Estimates from a network trained on simulations for possibly hypothetical materials (not first-principles results):

With ML-HSEsol, we obtain for Ag1 Mg1 Na1 S3 Se1 Sn1 (space group P2$_1$/c) a predicted bandgap energy of 2.33 eV. Calculations on amorphous Si$_{0.71}$Ca$_{0.29}$O$_{1.466}$N$_{0.163}$ with ML-r²SCAN+rVV10 (remark: a learned potential made the glass) yield a formation energy E$_f$ of -2.89 eV atom⁻¹. With ML-HSE06, we obtain for Co2GaPaO6 (space group I-4m2) a predicted bandgap energy of 3.45 eV. With ML-r2SCAN, we obtain for Y6Ge2Hg (space group Immm) a heat of formation of -0.63 eV atom⁻¹. Calculations on the junction between NaTa$_{0.25}$Sb$_{0.75}$O$_3$ and Y$_{0.5}$Bi$_{0.5}$ScO$_3$, pseudomorphic on LaInO$_3$(001) with an ML model of a dielectric-dependent hybrid+SOC (remark: this method failed a lab check) yield a conduction-band offset (second layer minus the first layer) of 1.98 eV. Calculations on Cr1 In6 S13 Sc2 (space group Pmmn) with ML-r²SCAN+rVV10 yield a hole eff. mass of 8.0 mₑ. With ML-r2SCAN, we obtain for Ni at infinite dilution in Pd a dissolution energy from the elemental solute of 0.03 eV. Calculations on amorphous Ta61Ti15Lu12Bi12 oxide with ML-r²SCAN+rVV10 (remark: a learned potential made the glass) yield a modulus of elasticity in tension of 91 GPa. Calculations on Tl2SbICl5 (space group P4/mmm) with ML-HSEsol yield a predicted bandgap energy of 1.42 eV. With ML-HSE06, on the structure from r²SCAN+U, we obtain for hematophanite-type Pb$_4$Fe$_3$O$_8$Br an optical dielectric constant of 6.12. With ML-r²SCAN with HSE06 band edges, we obtain for Co2Si on Si(001), with segregated Sr (remark: this method failed a lab check) a barrier height Φ$_{Bn}$ of 0.35 eV. With ML-r²SCAN+rVV10, we obtain for Br4 I1 Li1 O4 W2 (space group P-1) an average electron effective mass of 1.48 mₑ.